Machine-learning estimates, not calculations

When ZrW2 (110) [Fd-3m]/ZrPtGe (100) [Pnma] is calculated with ML-predicted r2SCAN+rVV10, the ideal work of separation is 4.33 J m-2.
We ran ML-predicted r2SCAN+rVV10 on Mo2N (001) [I4_1/amd]/AgGaSe2 (101) [I-42d] (remark: this method failed a lab check: work of separation) and found that its ideal work of separation is 1.76 J m-2.
We ran ML-predicted r2SCAN+rVV10 on Pd7Se2 (001) [P2_1/c]/Au (111) [Fm-3m] and found that its ideal work of separation is 2.08 J m-2.
We ran ML-predicted r2SCAN+rVV10 on Ti3O (10-10) [P-31c]/MoC (11-20) [P-6m2] and found that its ideal work of separation is 4.83 J m-2.